compound  symmetry  case  functional  surface energy [J/m²]
Au3Rh2La3(20-21)  P-62m, No. 189  -  ML-r2SCAN meta-GGA  0.92
SnLa2As(101)  Cmcm, No. 63  -  ML-r2SCAN meta-GGA  0.68
AlIrPt(30-32)  P-62m, No. 189  -  ML-r2SCAN meta-GGA  2.03
Rh3MoV2(211)  P4/mmm, No. 123  -  ML-r2SCAN meta-GGA  2.71
Zn3Mg12LaNPo15(10-11)  R3m, No. 160  -  ML-r2SCAN meta-GGA  0.32
Hf3Ti4VSb3As4P  P1  (010) surface  ML-r2SCAN+rVV10  1.46
Fr2RbTaO4  R-3  (14-50) surface  ML-r2SCAN meta-GGA  0.23
TiV4Mo  P21/m  (001) surface  ML-r2SCAN meta-GGA  2.47
BaAg2VS4  I222  (001) surface  ML-r2SCAN+rVV10  0.47
MnYCsTe3(130)  Cmcm, No. 63  -  ML-r2SCAN+rVV10  0.38
Mg7Si2Sb2(110)  Cmm2, No. 35  -  ML-r2SCAN+rVV10  0.74
WNb14Sb(001)  Cmmm, No. 65  -  ML-r2SCAN meta-GGA  2.06
Zn2As2S(116)  I-4m2, No. 119  -  ML-r2SCAN meta-GGA  0.51
NbVZnGa5  P4/mbm  (110) surface  ML-r2SCAN meta-GGA  1.51
In6Se5(021)  C2/m, No. 12  -  ML-r2SCAN+rVV10  0.38
Ba2RaGd3Sc3O12  C2/c  (100) surface  ML-r2SCAN meta-GGA  1.04
Ag3PSe4(010)  Pmn2_1, No. 31  -  ML-r2SCAN meta-GGA  0.15
TaTl3Te4(100)  I-43m, No. 217  -  ML-r2SCAN+rVV10  0.26
Ti10Ge3Si3  P-62m  (11-22) surface  ML-r2SCAN meta-GGA  2.07
Ni5Y2Si4(110)  Fmmm, No. 69  -  ML-r2SCAN meta-GGA  1.65
Dy2Hf3CrAg3S12  C2  (11-1) surface  ML-r2SCAN meta-GGA  0.56
Fe2ZrGe2  Pmma  (100) surface  ML-r2SCAN meta-GGA  1.55
Zr5In2As5Ru3(11-21)  P31m, No. 157  -  ML-r2SCAN meta-GGA  1.23
ZnCuCa(210)  Pnma, No. 62  -  ML-r2SCAN meta-GGA  0.87